Calculated results with some random noise added

When Si occupying one Hf site with Y substituting for Hf as its nearest neighbour in monoclinic HfO2 (space group P21/c) is calculated with approximate HSE06, the energy released by the reaction Si_Hf(+1) + Y_Hf(-1) → Si_Hf–Y_Hf(0) is 1.04 eV.